{"formula": "Ca3Sc2Si3O12", "sg": "Ia-3d", "case": "Mn_Sc defect", "xc": "ML-r2SCAN with HSE06 band edges", "remark": "further charges may be stable", "(0/−) acceptor level above the valence band [eV]": 3.5}
{"formula": "Ga2HfO5", "sg": "P2/m", "case": "N_O defect", "xc": "ML-r2SCAN with HSE06 band edges", "remark": "further charges may be stable", "(0/−) acceptor level above the valence band [eV]": 2.0}
{"formula": "ordered AgInTe0.5Se1.5", "sg": "C2", "case": "Mg_In defect", "xc": "ML-r2SCAN+rVV10 with HSE06 band edges", "remark": "further charges may be stable", "(0/−) acceptor level above the valence band [eV]": 0.0}
{"formula": "BiAlTe3", "sg": "P2/m", "case": "Sn_Bi defect", "xc": "ML-hybrid DFT (HSE06)", "remark": "further charges may be stable", "(0/−) acceptor level above the valence band [eV]": 0.3}